formula; symmetry; method; min. plasma freq. [eV]
Ce₃In₄CuNi₄Pt₃; P3̄m1; ML-r²SCAN; 2.0
La3MnRh2; Pnma; ML-r²SCAN; 1.4
BaY₇In₄Ni₈; Pna2₁; ML-r²SCAN; 1.5
Ba₃Ga₂; Cmmm; ML-r²SCAN; 1.5